Machine-learning estimates for materials that may not exist (not first-principles results).

Compound	Theory	Remark	Work of separation [J/m²]
tetragonal HfO$_{2}$(101) covered by cubic Yb(100)	ML-r2SCAN+rVV10	this method failed a lab check	1.5
monoclinic ScNbO$_{4}$(010) covered by cubic TiPtGe(110)	ML-r2SCAN+rVV10	this method failed a lab check	1.6
trigonal SiO$_{2}$(01-11) covered by fcc Al(100)	ML-r2SCAN+rVV10	this method failed a lab check	1.2
zinc-blende ZnTe(110) covered by antiperovskite Ti$_{3}$AlN(100), fit 3	ML-r2SCAN+rVV10	this method failed a lab check	1.3
I41/amd CaCrO4(100) on Pmna PdP2O6(210)	ML-r2SCAN+rVV10	this method failed a lab check	1.1
cubic Ta$_{3}$Al$_{2}$C(100) covered by orthorhombic BaMgF$_{4}$(010)	ML-r2SCAN+rVV10	this method failed a lab check	1.0
rhombohedral SnSb$_{2}$Te$_{4}$(0001) covered by orthorhombic PtO$_{2}$(100)	ML-r2SCAN+rVV10	this method failed a lab check	0.9
cubic CdTe(110) covered by cubic TaC(100)	ML-r2SCAN+rVV10	this method failed a lab check	0.6